About these data: all values are estimated by a machine-learned model of the named method and are neither calculated nor measured. Some random noise has been added.

Note that the ML-r2SCAN bulk-to-interface transfer energy (dopant energy at the best interface site minus that in the semiconductor) for substitutional Zn on the Si site placed at the TiAl2-on-Si(111) interface (remark: an idealized interface) is -2.58 eV.
At the ML-r2SCAN+rVV10 level, the relaxed separation work (lower of the values for leaving the impurity on the film or on the substrate) for Ni(111) on Pt-ended PtCoO2(0001) (delafossite structure) with 0.22 ML of C between them (remark: this method has passed no lab check, and failed one on pairs that react) is 5.1 J/m².
Within ML-HSE06, the neutral binding energy (referenced to the two isolated neutral defects, positive if pairing is favoured) for a defect pair in bixbyite Sc2O3 with the Sr-on-Sc substitution next to Zr at a site normally held by Sc comes to 4.6 eV.
The ML-HSE06 functional places the pairing energy (isolated neutral defects minus neutral pair, positive if bound) for SiC (P63mc) with Au substituting for Si sitting right next to Re occupying one Si site at about 1.3 eV.
Evaluating the relaxed work of separation for Nb(110) deposited over an amount of Zr equivalent to 0.78 ML on LaScO3(010) (orthorhombic perovskite structure) (remark: this method failed a lab check: a work of adhesion's change between two substrates) with ML-r2SCAN+rVV10 gives 2.53 J/m2.
[ML-HSE06] The defect-pair binding energy (all species neutral, positive for attraction) for the nearest-neighbour pair of an interstitial Sc atom and one Re atom in place of a host Si atom in SiGe is 2.03 eV.
At the ML-r2SCAN level, the segregation energy (best interface site versus semiconductor bulk, negative values favour pile-up) for an interface between Pt and Si(001) containing a substitutional S atom (remark: an idealized interface) is -2.3 eV.
The short answer is that the ML-HSE06 pair binding energy (neutral charge states, negative if unbound) for Cd on the Ge sublattice and Re at a site normally held by Ge side by side in SiGe (F-43m) is about 0.36 eV.
Within the ML-HSE06 approximation, the neutral-state binding energy for the 1NN complex of an extra Ni atom between lattice sites with one Te atom in place of a host O atom in rock-salt MgO takes the value about 1.0 eV.
For the binding energy (cost of moving the two defects far apart, all species neutral) for Al2O3 (C2/m) with P at a site normally held by Al sitting right next to a single Mo atom replacing Al, the ML-HSE06 value is 0.13 eV.
Estimated defect binding energy (pair and separate parts all uncharged, positive means bound) for the B-on-Si substitution and one C atom in an interstitial position on neighbouring sites in SiGe, ordered as zinc blende (the real alloy is random) (ML-HSE06): 1.8 eV.
The ML-HSE06 result for the pair dissociation energy (energy needed to split the neutral pair into isolated neutral defects) of a pair of adjacent defects in SiGe, ordered as zinc blende (the real alloy is random) comprising a single P atom replacing Ge and the Pd interstitial is 0.5 eV.
Note on Ag(111) deposited over S impurities at 1.1e15 cm⁻² on rock salt-type TaN(001) (remark: this method has passed no lab check, and failed one on pairs that react): work of adhesion (energy per area to part the interface into relaxed surfaces, leaving the impurity where the energy is lower) with ML-r2SCAN+rVV10 is 1.6 J/m².
The neutral-pair binding energy for a complex of the Te_Se substitutional defect and the O_i defect at nearest-neighbour separation in bulk 2H-WSe2, according to ML-HSE06, is 0.64 eV.
Checked the ML-HSE06 neutral-pair binding energy for wurtzite BeO containing a single Mg atom replacing Be and C substituting for Be as nearest neighbours and got about 1.07 eV.
For reference, the ML-r2SCAN+rVV10 relaxed adhesion energy (work per area to split the interface, minimized over which surface keeps the impurity) for Mo(110) on CoSi(110) (FeSi structure) with 9.8e14 atoms/cm² of Cl between them (remark: this method has passed no lab check, and failed one on pairs that react) is 0.64 J/m².
